Estimated by a model fitted to DFT

At the ML-estimated r2SCAN+rVV10 level, P63/mmc PtSn(10-10) on F-43m ZnSe(110) (remark: this method failed a lab check: work of separation) shows a work of separation of 1.03 J m-2. At the ML-estimated r2SCAN+rVV10 level, a hexagonal NbAu₂ (112̄0)/orthorhombic ScGe (111) stack shows a work of separation of 2.81 J m-2. According to ML-estimated r2SCAN+rVV10, Pbcn Mo2C(101) on Fm-3m PrH2(111) has a work of separation of 2.73 J m-2. At the ML-estimated r2SCAN+rVV10 level, a hcp Tl (0001)/rhombohedral RbErO₂ (0001) stack (remark: this method failed a lab check: work of separation) shows a work of separation of 0.33 J m-2. At the ML-estimated r2SCAN+rVV10 level, Pbcn W2C(101) on I4/mmm VNi3(001) shows a work of separation of 5.3 J m-2. According to ML-estimated r2SCAN+rVV10, Fdd2 PtF4(100) on P3121 AlPO4(0001) has a work of separation of 1.15 J m-2. At the ML-estimated r2SCAN+rVV10 level, a tetragonal BaNb₄O₆ (100)/cubic Cu₃Au (100) stack shows a work of separation of 2.45 J m-2. At the ML-estimated r2SCAN+rVV10 level, a cubic HfC (100)/tetragonal SmSF (001) stack (remark: this method failed a lab check: work of separation) shows a work of separation of 0.93 J m-2. According to ML-estimated r2SCAN+rVV10, Fm-3m KBr(110) on Cmc21 ZrGeTe4(010) has a work of separation of 0.19 J m-2. At the ML-estimated r2SCAN+rVV10 level, a monoclinic Ta₂Se₃ (101̄)/L21 Co₂MnAl (110) stack shows a work of separation of 1.35 J m-2. At the ML-estimated r2SCAN+rVV10 level, Fm-3m TiC(100) on P4/nmm PaAs2(001) shows a work of separation of 1.13 J m-2. At the ML-estimated r2SCAN+rVV10 level, a tetragonal Ba₂CaWO₆ (112)/orthorhombic Sc₂Te₃ (001) stack shows a work of separation of 0.98 J m-2. At the ML-estimated r2SCAN+rVV10 level, a cubic RuAl (111)/hexagonal LaGa₂ (0001) stack shows a work of separation of 4.9 J m-2. At the ML-estimated r2SCAN+rVV10 level, a CsCl-type PrHg (111)/hexagonal Ti₂InN (0001) stack shows a work of separation of 2.78 J m-2. According to ML-estimated r2SCAN+rVV10, Im-3m Ra(110) on Fm-3m Th(111) has a work of separation of 1 J m-2. At the ML-estimated r2SCAN+rVV10 level, CuZn (110)/MnP-type IrSi (011) (remark: this method has passed no lab check, and failed one on pairs that react) shows a work of separation of 2.64 J m-2. At the ML-estimated r2SCAN+rVV10 level, an orthorhombic ThSe₂ (001)/hexagonal WSe₂ (0001) stack shows a work of separation of 0.37 J m-2. According to ML-estimated r2SCAN+rVV10, a cubic AlP (110)/hexagonal CuScO₂ (112̄0) stack has a work of separation of 1.31 J m-2. According to ML-estimated r2SCAN+rVV10, a tetragonal SrGa₄ (103)/tetragonal Ti₅Se₄ (110) stack has a work of separation of 0.93 J m-2. According to ML-estimated r2SCAN+rVV10, a tetragonal CsN₃ (100)/orthorhombic AgCuS (001) stack has a work of separation of 0.44 J m-2. According to ML-estimated r2SCAN+rVV10, a tetragonal Ir₃Si (101)/AuCu3-type TmIn₃ (100) stack has a work of separation of 3.55 J m-2. According to ML-estimated r2SCAN+rVV10, a cubic MgAl₂O₄ (100)/tetragonal LaCuOS (001) stack has a work of separation of 1.81 J m-2. According to ML-estimated r2SCAN+rVV10, an orthorhombic HfSi₂ (010)/cubic ScSe (100) stack has a work of separation of 1.85 J m-2. According to ML-estimated r2SCAN+rVV10, an orthorhombic Nb₂C (100)/rhombohedral SmSI (0001) stack (remark: this method failed a lab check: work of separation) has a work of separation of 1.02 J m-2. According to ML-estimated r2SCAN+rVV10, AgMg(110) on MgB2(10−11) (aluminium diboride structure) (remark: this method has passed no lab check, and failed one on pairs that react) has a work of separation of 1.81 J m-2. At the ML-estimated r2SCAN+rVV10 level, a tetragonal BaSrTi₂O₆ (100) [perovskite (110)]/cubic CdF₂ (110) stack shows a work of separation of 1.47 J m-2. At the ML-estimated r2SCAN+rVV10 level, Fm-3m PaAs(100) on I4/mmm Hf3Te2(001) shows a work of separation of 0.65 J m-2. According to ML-estimated r2SCAN+rVV10, RuAl (110)/rutile-type SnO₂ (101) (remark: this method failed a lab check: a work of adhesion's change between two substrates) has a work of separation of 2.68 J m-2. At the ML-estimated r2SCAN+rVV10 level, a rhombohedral MgB₉N (0001)/cubic ZrO₂ (111) stack shows a work of separation of 1.35 J m-2. At the ML-estimated r2SCAN+rVV10 level, Zn(0001) on TaSi2(10−11) (C40 structure) (remark: this method has passed no lab check, and failed one on pairs that react) shows a work of separation of 2.13 J m-2. According to ML-estimated r2SCAN+rVV10, a hexagonal Ru (101̄1)/L12 HfIr₃ (111) stack has a work of separation of 5.85 J m-2. At the ML-estimated r2SCAN+rVV10 level, P63/mmc Co(10-11) on Pnma TiSi(001) shows a work of separation of 3.66 J m-2.